ScO(NO3) (I4/m, no. 87) by ML-r²SCAN+rVV10 → predicted bandgap energy 3.16 eV
K6Si2O7 (P21/c, no. 14), O-site Cl, at the chemical potential limit most favorable to the defect by ML-r²SCAN with HSE06 band edges (remark: further charges may be stable) → defect formation energy E^f for a mid-gap Fermi level 1.59 eV